GaScS3 [Pnma] was studied in ML-r2SCAN+rVV10, where its conduction-band effective mass equals 1.41 m0.
Within ML-r2SCAN+rVV10, InTe(111) on a Pd4Se(100) substrate (remark: this method failed a lab check) is found to have an ideal work of separation (W_sep) of 2.53 J/m².
Within ML-r2SCAN+rVV10 with HSE06 band edges, the Mo(110)–4H-structured SiC(11−20) interface is found to have a barrier height ΦBn of 1.40 eV.
the junction between SrSnO3 and CaHf0.5Sn0.5O3, strained to PbTiO3 (001) was studied in an ML model of a dielectric-dependent hybrid with spin–orbit coupling (remark: this method failed a lab check), where its valence-band edge of SrSnO3 above that of CaHf0.5Sn0.5O3 equals -0.10 eV.